Estimates for ideal, clean interfaces

compound; method; remark; work of separation [J/m²]
Pm-3n Mo3Si(100) on Fd-3m Ge(111); ML-r2SCAN+rVV10; this method failed a lab check: work of separation; 3.15
K2PdCl6(111) (Fm-3m)/La2GeI2(0001) (R-3m); ML-r2SCAN+rVV10; -; 0.2